Estimates, from a fitted model

For each compound: ML-estimated work function [electronvolts]; ML-estimated atomic volume Ω [Å³]
K3Zr4Co2F23 (P21/c) is 4.46, 14.7
K2ReC4N4Cl2 is 4.70, 21
TlBi0.22Sb0.78Te2 (R-3m) is 4.75, 33
SrMgAl2C2N6 is 4.51, 13.4
Hf3Cd3CuCl20 is 5.55, 26
In4S3 is 4.28, 25
NbIn2 is 4.27, 21
SnTe2S6 is 5.18, 25
La1.59Mg1.41Mn2O7 (I4/mmm) is 4.32, 11.6
Na2Se0.5S0.5 is 3.60, 24
AlSe2 (P-3m1) is 5.34, 25
BiSb3Tl3 is 4.27, 31
Ba0.8Y0.2B6 is 2.97, 10.9
TlBi0.2Cr0.8Te2 is 4.52, 29
SrAlCu2As3 is 3.87, 19.8
Pr0.98Sc0.02B5.87 is 3.09, 10.1
AgTlF2 is 5.13, 17.8
BiAsS4 is 5.02, 24
Ba2O is 2.34, 41